Crystal & Functional & Remark & Electron injection barrier [eV] \\
\hline
PrMg2(110) on top of Nb2O5(100) & ML-r2SCAN+rVV10 with HSE06 band edges & this method failed a lab check; 4f levels left out & 0.18 \\